Machine-learning estimates, not calculations

monoclinic HfO2 (P21/c), single Li interstitial and substitutional W on the Hf site on neighbouring sites by ML-estimated HSE06 -> binding energy for E_F pinned at mid-gap -0.05 eV